Approximate values: calculated results with some random noise added.

For a system consisting of a defect pair of a chromium interstitial and a substitutional aluminum atom in diamond cubic Si, the approximate HSE06 (0/+1) donor level above the valence band is -0.04 eV.
Within the approximate HSE06 approximation, the E_bind for Fermi level at the conduction band minimum (positive = bound) for a defect pair of scandium incorporated on the silicon sublattice and aluminum incorporated on the silicon sublattice in 4H-SiC (P63mc, no. 186) takes the value -0.63 eV.
[approximate r²SCAN+rVV10] The interfacial work of separation for Ag (001) in contact with Zr-ended CaZrO3 (010) (remark: this method failed a lab check: a work of adhesion's change between two substrates) is 0.72 J/m2.
In this work, the impurity energy at the interface relative to the Ge interior for a substitutional Al impurity (Ge or Si site) at the Ge-on-Si(111) interface (1.95×10¹⁴ atoms/cm²) at the approximate r²SCAN level is about 0.1 eV.
What does approximate r²SCAN give for the (-1/0) acceptor level above the valence band of a defect pair of a fluorine interstitial and calcium incorporated on the gallium sublattice in wurtzite GaN (P63mc, no. 186) (remark: Ca_Ga–F_i(0) can rearrange into a lower defect; Ca_Ga–F_i can rearrange into a lower defect)? 0.7 eV.
Checked the approximate r²SCAN segregation energy E_seg from the In0.5Ga0.5As interior for Sn in place of Al, Ga or In at the interface of In0.5Al0.5As on In0.5Ga0.5As(001) (0.72×10¹⁴ per cm²) and got 0.0 eV.
We report the approximate r²SCAN with HSE06 band edges electron injection barrier for SiGe (110) covered by TaV2 (remark: this method failed its lab check) as 1.30 eV.
Using approximate HSE06 + spin-orbit coupling, we find that the valence band discontinuity ΔE_v (positive if higher in the first layer) for Al0.1875Ga0.8125As0.9375Sb0.0625/GaAs on GaAs(001) is about -0.05 eV.
At the approximate HSE06 level, the ΔE (substituting for Si in Si atomic layer 3, relative to the main interface site) for Se replacing Ge or Si at the interface between Si0.5Ge0.5 and the Si(111) substrate (1.95×10¹⁴ atoms/cm²) (remark: the alloy is an ordered stand-in) is 0.0 eV.
In the case of F on O's site next to Hf on Y's site in cubic Y2O3 (Ia-3), the E_bind for neutral defects (positive = bound) from approximate HSE06 is about 0.19 eV.
We report the approximate r²SCAN+rVV10 with HSE06 band edges electron injection barrier for an orthorhombic YSi (010)/triclinic HfZrO4 (110) [baddeleyite (110)] Schottky contact (remark: this method failed a lab check: a barrier's change between two metals on one substrate) as 0.99 eV.
Modelling Si in place of Al or Ga at the interface of Al0.25Ga0.75N on GaN(0001) (2.85×10¹⁴ per cm²) with approximate HSE06, one finds that the energy for Al-site substitution in the second Al0.25Ga0.75N atomic layer with respect to the main interfacial site is -0.1 eV.
For Hf on Si's site next to N on O's site in α-quartz SiO2 (P3221) (remark: the host may rearrange around Hf_Si–N_O(+4); Hf_Si–N_O(+4) may not be converged; Hf_Si–N_O(+3) may not be converged), the (+3/+4) transition level above the valence band at the approximate PBE0 level of theory is about 0.19 eV.
Approximate HSE06 predicts the segregation energy E_seg from the In0.25Ga0.75As interior for Sc incorporated on Ga or In sites at the In0.25Ga0.75As/GaAs(001) heterojunction interface (1.56×10¹⁴ atoms/cm²) to be 0.08 eV.
Based on approximate r²SCAN, the highest transition state energy for dopant hopping for Zr migration by the vacancy mechanism in Ag (Fm-3m, fcc, on Ag's site, paired with a vacancy of Ag) is estimated at about 0.40 eV.
What does approximate r²SCAN+rVV10 with HSE06 band edges give for the electron injection barrier of Au (111) in contact with baddeleyite-structured ZrO2 (−111)? about 1.82 eV.
We consider Cl migration by the vacancy mechanism in SnO2 (P42/mnm, rutile, on O's site, paired with a vacancy of O, charge +1) (remark: The lowest form has the vacancy as far from the guest as the definition allows, so they may repel, and be kept together only by the definition), for which the approximate r²SCAN highest transition state energy for dopant hopping is about 2.2 eV.
Q: What is the approximate HSE06 metastable (-3/-2) triple acceptor level below the conduction band for a defect pair of magnesium incorporated on the titanium sublattice and magnesium incorporated on the titanium sublattice in rutile TiO2 (remark: sensitive to the host's soft mode)? A: about 2.7 eV.
